Surrogate-model predictions

When a single Li atom replacing Si next to substitutional C on the Si site in beta-Si3N4 is calculated with surrogate HSE06 (remark: shallow levels aren't counted), the -2/-3 ionization level above the VBM is 2.76 eV.
When Ca at a Ga site paired with interstitial Na in wurtzite GaN is calculated with surrogate HSE06 (remark: shallow levels aren't counted), the transition level above valence band (+1/0) is 0.19 eV.
We ran surrogate HSE06 on the Be_Hf-N_i complex in monoclinic HfO2 (remark: shallow levels aren't counted) and found that its thermodynamic charge transition level (-1/-3) from the valence band is 3.49 eV.
When a complex of Li replacing a Ge atom and Si on the Ge site in quartz-type GeO2 is calculated with ML-estimated HSE06 (remark: shallow levels aren't counted), the transition level above valence band (-1/-2) is 3.21 eV.
When N occupying one C site and an interstitial N atom side by side in diamond is calculated with surrogate HSE06 (remark: shallow levels aren't counted), the thermodynamic charge transition level (+1/0) from the valence band is 0.99 eV.
When a Fe_Ti substitution next to sulfur in place of one oxygen atom in tetragonal SrTiO3 is calculated with estimated HSE06 (remark: shallow levels aren't counted), the ε(+5/+3) − E_V is 1.1 eV.
We ran ML-HSE06 on the nearest-neighbour pair of Re at a site normally held by In and interstitial Mn in InGaZnO4 [P2/m] (an ordered alloy) (remark: shallow levels aren't counted) and found that its +2/+1 ionization level above the VBM is 2.2 eV.
We ran ML-estimated HSE06 on the 1NN complex of Al substituting for Y with the Fe_i defect in bixbyite Y2O3 (remark: shallow levels aren't counted) and found that its +2/+1 thermodynamic level (from VBM) is 2.39 eV.
We ran ML-HSE06 on Mg on Si's site next to N on O's site in ZrSiO4 [I41/amd] (remark: shallow levels aren't counted) and found that its thermodynamic charge transition level (+1/0) from the valence band is 2.16 eV.
When Mg at a site normally held by Mo next to the Re-on-Mo substitution in 2H-MoS2 is calculated with ML-HSE06 (remark: shallow levels aren't counted), the location of ε(0/-1) above the valence band edge is 0.18 eV.
We ran surrogate HSE06 on titanium replacing a tungsten atom paired with zirconium at a tungsten site in 2H-WSe2 [P63/mmc] (remark: shallow levels aren't counted) and found that its transition level above valence band (-2/-3) is 1.2 eV.
We ran ML-HSE06 on Ag on Al's site next to Li on Al's site in wurtzite AlN [P63mc] (remark: shallow levels aren't counted) and found that its thermodynamic -3/-4 level above the valence band is 3.54 eV.
We ran ML-HSE06 on interstitial H next to interstitial Mn in HfZrO4 [Pc] (an ordered alloy) (remark: shallow levels aren't counted) and found that its position of the +2/+1 level above the VBM is 3.44 eV.
We ran surrogate HSE06 on the Li_i defect adjacent to Co at an interstitial site in diamond-cubic Ge (remark: shallow levels aren't counted) and found that its transition level for +2/0 relative to the VBM is 0.65 eV.
When the nearest-neighbour pair of Na at an interstitial site and the K interstitial in cubic BAs [F-43m] is calculated with ML-HSE06 (remark: shallow levels aren't counted), the ε(+2/0) − E_V is 1.65 eV.
When Ag on B's site next to C on B's site in BN [F-43m] is calculated with ML-estimated HSE06 (remark: shallow levels aren't counted), the transition level above valence band (+1/0) is 0.77 eV.
When an Al_Ti substitution next to Se replacing an O atom in anatase TiO2 is calculated with estimated HSE06 (remark: shallow levels aren't counted), the ε(+5/+3) above the valence band maximum is 1.51 eV.
When substitutional Zr on the Mg site paired with Fe at an interstitial site at nearest-neighbour distance in rock-salt MgO is calculated with surrogate HSE06 (remark: shallow levels aren't counted), the ε(+3/+2) above the valence band maximum is 3.7 eV.
We ran ML-predicted HSE06 on a single Si atom replacing In and the Ti-on-In substitution on neighbouring sites in zinc-blende InP (remark: shallow levels aren't counted) and found that its transition level above valence band (+2/+1) is 0.75 eV.
When Ca at a site normally held by Si directly beside the Mg_Si substitutional defect in orthorhombic Si2N2O is calculated with ML-HSE06 (remark: shallow levels aren't counted), the thermodynamic charge transition level (-3/-4) from the valence band is 3.66 eV.
When Cu on Al's site next to Sr on Al's site in rhombohedral perovskite LaAlO3 is calculated with ML-estimated HSE06 (remark: shallow levels aren't counted), the +2/+1 ionization level above the VBM is 0.22 eV.
We ran ML-predicted HSE06 on the C_Te-H_i pair in zinc-blende CdTe (remark: shallow levels aren't counted) and found that its position of the +1/-1 level above the VBM is 0.21 eV.
When Cd substituting for In paired with a single Se atom replacing O at nearest-neighbour distance in bixbyite In2O3 [Ia-3] is calculated with surrogate HSE06 (remark: shallow levels aren't counted), the transition level above valence band (+3/+1) is 1.23 eV.
When P in place of one O atom beside a N atom occupying an O site in beta-Ga2O3 is calculated with estimated HSE06 (remark: shallow levels aren't counted), the ε(+6/+4) above the valence band maximum is 0.59 eV.
We ran surrogate HSE06 on the 1NN complex of the O interstitial with F substituting for O in alpha-quartz SiO2 [P3221] (remark: shallow levels aren't counted) and found that its (+1/0) level measured from the valence band maximum is 1.49 eV.
We ran ML-predicted HSE06 on C on O's site next to F on O's site in wurtzite ZnO [P63mc] (remark: shallow levels aren't counted) and found that its transition level above valence band (+3/+1) is 0.38 eV.
We ran ML-HSE06 on the Mg-on-Si substitution immediately neighbouring Pt substituting for C in 4H-SiC (remark: shallow levels aren't counted) and found that its 0/-1 level relative to the VBM is 1.88 eV.
We ran estimated HSE06 on a H interstitial beside substitutional Lu on the Zn sublattice in cubic ZnS (remark: shallow levels aren't counted) and found that its transition level above valence band (+2/0) is 1.54 eV.
When lanthanum replacing a zirconium atom paired with manganese at a zirconium site in monoclinic ZrO2 [P21/c] is calculated with estimated HSE06 (remark: shallow levels aren't counted), the location of ε(0/-1) above the valence band edge is 1.31 eV.
When a single N atom replacing O directly beside C at a site normally held by O in rutile SnO2 is calculated with ML-predicted HSE06 (remark: shallow levels aren't counted), the position of the +5/+3 level above the VBM is 1.2 eV.
We ran surrogate HSE06 on B in place of one Al atom next to Zr on the Al site in α-Al2O3 [R-3c] (remark: shallow levels aren't counted) and found that its -2/-3 thermodynamic level (from VBM) is 7.66 eV.
When the Zn monovacancy immediately neighbouring one Hf atom in place of a host Zn atom in zinc-blende ZnSe is calculated with ML-estimated HSE06 (remark: shallow levels aren't counted), the energy of the +1/0 transition above the valence band top is 0.11 eV.